# A fitted model's guesses

ML-DFT (r2SCAN) run on a-Ni0.57Cu0.43 (remark: a learned potential made the glass) finished: mass per unit volume = 9.1 g cm⁻³
ML-r²SCAN+rVV10 run on non-crystalline Hf0.59Zr0.29Ti0.12O2 (remark: a learned potential made the glass) finished: mass per unit volume = 7.7 g cm⁻³
ML-r²SCAN+rVV10 run on non-crystalline Ti0.82Al0.14Sn0.04O1.93 (remark: a learned potential made the glass) finished: mass per unit volume = 4.0 g cm⁻³
ML-r²SCAN+rVV10 run on non-crystalline In0.14Ge0.08Se0.67S0.11 (remark: a learned potential made the glass) finished: mass per unit volume = 4.5 g cm⁻³